Surrogate-model predictions

tetragonal TiSrO3 in I4/mcm, No. 140, Sn replacing Ti paired with Ga replacing Sr by ML-HSE06 hybrid DFT → Eb (Ga_Sr[-] + Sn_Ti[0] -> (Ga_Sr–Sn_Ti)[-], energy released on pairing) -0.04 eV
tetragonal ZrO2 in P42/nmc, No. 137, V_Zr-mediated Mg_Zr diffusion, q = -6 by ML-estimated r2SCAN meta-GGA → migration barrier 2.57 eV